A fitted model's guesses for real and hypothetical materials (not simulated directly).

We ran ML-r2SCAN on the (121) surface of Zr3ZnN (Imma) and found that its work function is 3.36 eV. We ran ML-r2SCAN on the (100) surface of LaCoRhGa2 (P4/nmm) and found that its work function is 3.82 eV.